Estimates, from a fitted model

# ML-estimated lattice constant [ångströms]; ML-estimated compression modulus [GPa]; ML-estimated Debye temperature Θ_D [kelvins]
hexagonal Nd2.1Gd0.9NiGaSe7 (P6_3) | 10.2 61 230
tetragonal C16H36S4Hf (P-42_1c) | 10.0 8 250
tetragonal Sc2Ga2Bi (P4/mbm) | 7.7 74 280
cubic Tb3Al0.8In0.2S0.055N0.94 (Pm-3m) | 4.95 90 330
rhombohedral Bi2Te0.5Se2.5 (R-3m) | 4.15 42 180
BaCa4Pt2N4 (P4/ncc) | 7.6 75 290
tetragonal NdIr2B2C (I4/mmm) | 3.77 230 350
trigonal BeInGaS4 (P3m1) | 4.50 55 310